## GdGaO3 (P63cm)
ML-r2SCAN results
largest longitudinal d: 0.7 pC/N

## Be1 O3 Zn2 (Imm2, orthorhombic)
ML-r2SCAN results
largest longitudinal d: 4.0 pC/N

## In3 Mn1 O7 (Pm, monoclinic)
ML-r2SCAN+U and HSE06 results
largest longitudinal d: 7.0 pC/N

## Cu1 Mn2 S5 Te10 Zn12 (I4̄, tetragonal)
ML-r2SCAN results
largest longitudinal d: 0.7 pC/N